README: all listed values are machine-learned estimates of what the stated method would give and should not be cited as calculations or measurements. Some random noise has been added.

For the relaxed work of adhesion of the CoAl(110)/rutile-type TiO2(101) boundary decorated with 1.0e15 N atoms per square centimetre (remark: not checked against measurements), ML-r2SCAN yields 1.1 J/m2.
For K(110) on Hf-ended HfB2(0001) (aluminium diboride structure) with 6.3 atoms/nm² of Cl between them (remark: this method has passed no lab check, and failed one on pairs that react), the interfacial work of separation (both surfaces relaxed, impurity retained by the one that binds it more strongly) expected from ML-r2SCAN+rVV10 is 0.7 J/m2.
Density functional theory with ML-r2SCAN puts the separation energy per unit area (after relaxation, impurity kept on the side that minimizes the energy) for Rh(111) in contact with lithium niobate-type LiTaO3(10-10) across an interface containing 1/4 ML of Mg (remark: not checked against measurements) at 1.7 J/m2.
ML-r2SCAN+rVV10 puts the relaxed adhesion energy (work per area to split the interface, minimized over which surface keeps the impurity) for a film of Pb(111) on Ti-ended Mn5Si3-type Ti5Si3(10-11) with 3/4 ML of F at the interface (remark: this method has passed no lab check, and failed one on pairs that react) at about 0.48 J/m2.
For Sr(001) on Ti-ended TiB2(0001) (aluminium diboride structure) with C at a coverage of 0.83 ML where the two meet (remark: not checked against measurements), the relaxed work of separation expected from ML-r2SCAN is 1.79 J/m².
